# Neural-network predictions

Task: estimate the ML-r²SCAN result for monoclinic Sc₇Cd₆Ge₆SbO₃₀ [No. 4].
Answer: formation energy from the elements -2.41 eV atom⁻¹

Task: estimate the ML-GGA-PBEsol result for the (11-20) surface of Li3Pd2Be13 [P-6m2].
Answer: surface formation energy 1.94 J/m2

Task: estimate the ML-r²SCAN result for the neutral Ca vacancy (V_Ca) in monoclinic CaMg₃Ga [No. 11] (Ca-rich conditions).
Answer: defect formation enthalpy ΔHf 1.82 eV

Task: estimate the ML-r²SCAN result for the neutral Ni vacancy (V_Ni) in orthorhombic Ni₅GaP₂ [No. 71] (Ni-rich conditions).
Answer: defect formation enthalpy ΔHf 0.66 eV